Rough figures, taken from calculations and perturbed at random

4H-SiC (P63mc), Ge_Si substitutional defect and the Be_Si substitutional defect on neighbouring sites
functional: approximate HSE06
0/-1 thermodynamic level below the CBM: 2.26 eV